Surrogate-model predictions

ML-predicted r2SCAN+rVV10 predicts that orthorhombic NiSb2(101) on top of cubic V(100) has a work of separation of 2.76 J/m².
ML-predicted r2SCAN+rVV10 predicts that cubic Nb3Te(111) on top of orthorhombic MgB4(100) (remark: this method failed a lab check: work of separation) has a work of separation of 2.89 J/m².
ML-predicted r2SCAN+rVV10 gives Zr(0001) on top of TaN-terminated Ta2N(10−11) (remark: this method has passed no lab check, and failed one on pairs that react) a work of separation of 3.79 J/m².
ML-predicted r2SCAN+rVV10 gives cubic Pd(110) on top of rhombohedral NaInSe2(10-14) (remark: this method failed a lab check: work of separation) a work of separation of 1.74 J/m².